Calculated results with some random noise added

zinc-blende SiGe in F-43m, B on Ge's site next to a vacancy of Si, an ordered alloy by approximate hybrid DFT (HSE06) -> association energy (positive = bound) for (B_Ge-V_Si) (q = 0) from B_Ge (q = -1) + V_Si (q = +1) 0.34 eV
cubic Y2O3 in Ia-3, cubic, zirconium-vacancy pair (Zr_Y–V_Y) by approximate hybrid DFT (HSE06) (remark: the host may rearrange around Zr_Y–v_Y(+2); the host may rearrange around v_Y(+1)) -> association energy (positive = bound) for (Zr_Y-V_Y) (q = +2) from Zr_Y (q = +1) + V_Y (q = +1) 0.22 eV
sphalerite ZnSe, chlorine-hydrogen pair (Cl_Se–H_i) by approximate hybrid DFT (HSE06) -> association energy (positive = bound) for neutral defects 2.54 eV
zinc-blende GaAs in F-43m, Mg on Ga's site next to interstitial H by approximate hybrid DFT (HSE06) -> association energy (positive = bound) for (Mg_Ga-H_i) (q = -2) from Mg_Ga (q = -1) + H_i (q = -1) -0.63 eV
monoclinic ZrO2 in P2_1/c, monoclinic, calcium-nitrogen pair (Ca_Zr–N_O) by approximate hybrid DFT (HSE06) (remark: Ca_Zr–N_O(+5) may not be converged; the host may rearrange around Ca_Zr(0)) -> association energy (positive = bound) for Fermi level at the host's own trapped hole's level 1.37 eV
diamond cubic Si, zinc-chromium pair (Zn_Si–Cr_i) by approximate hybrid DFT (HSE06) -> association energy (positive = bound) for (Zn_Si-Cr_i) (q = 0) from Zn_Si (q = -1) + Cr_i (q = +1) 1.87 eV
sapphire (Al2O3), lanthanum-yttrium pair (La_Al–Y_Al) by approximate hybrid DFT (HSE06) -> association energy (positive = bound) for (La_Al-Y_Al) (q = +2) from La_Al (q = +1) + Y_Al (q = +1) 0.25 eV
wurtzite GaN in P63mc, Al on Ga's site next to F on N's site by approximate hybrid DFT (HSE06) -> association energy (positive = bound) for neutral defects 0.7 eV